| formula | method | remark | result |
|---|---|---|---|
| β-AlIn0.25Ga0.75O3/β-Al0.5In0.5GaO3 on β-AlIn0.25Ga0.75O3(010) | an ML model of a dielectric-dependent hybrid+SOC | this method failed a lab check | conduction band lineup (β-Al0.5In0.5GaO3 measured from β-AlIn0.25Ga0.75O3) -0.75 eV |
| Sr0.5Pb0.5SnO3/PbTiO3 heterojunction grown on SrTiO3(001) | an ML model of a dielectric-dependent hybrid+SOC | this method failed a lab check | conduction band lineup (PbTiO3 measured from Sr0.5Pb0.5SnO3) -0.56 eV |